Estimates for ideal, clean interfaces

Q: What does ML-predicted r2SCAN+rVV10 give for NiAl(110) (Pm-3m) with a TmMg(100) (Pm-3m) overlayer?
A: The work of interfacial separation is 2.83 J/m^2.